Properties predicted by machine learning for known or invented materials

Compound  Space group  Case  Functional  Remark  Result
ordered Mg0.125Cd0.875O  P3m1  F at the O position  ML-DFT-HSE06  further charges may be stable  (+/0) defect level above the top of the valence band 1.4 eV
SrCu2P4  Fddd  neutral P monovacancy, P-rich limit  ML-DFT-r2SCAN  -  formation energy 1.5 eV